These calculated values have been blurred a little, so none is exact

w-AlN, Cd substituting for Al | approximate HSE06 | charge transition level (+1/0) below the conduction band minimum 5.75 eV
low quartz (SiO2), C_O-Cu_i complex | approximate HSE06 (remark: the host may rearrange around C_O–Cu_i(-3); C_O–Cu_i(-3) may not be converged) | -1/-3 thermodynamic level below the CBM 0.33 eV